Values estimated by a neural network for real and hypothetical materials.

## ZrBr2 in P63/mmc, temperature: 300
ML-r²SCAN+rVV10 results
directionally averaged lattice thermal conductivity κ_l at 300 K for a monoisotopic composition (Peierls–Boltzmann equation, r2SCAN): 17 W/(m K)

## triclinic CaSiAs₂S₆ in No. 1
ML-r²SCAN results
directionally averaged lattice thermal conductivity κ_l at 300 K for a monoisotopic composition (Peierls–Boltzmann equation, r2SCAN): 1.0 W/(m K)

## CdMn4S5 in I4/m
ML-r²SCAN+rVV10 results
directionally averaged lattice thermal conductivity κ_l at 300 K for a monoisotopic composition (Peierls–Boltzmann equation, r2SCAN): 3 W/(m K)

## rhombohedral Sn(CO₃)₂ in No. 148
ML-r²SCAN results
directionally averaged lattice thermal conductivity κ_l at 300 K for a monoisotopic composition (Peierls–Boltzmann equation, r2SCAN): 6 W/(m K)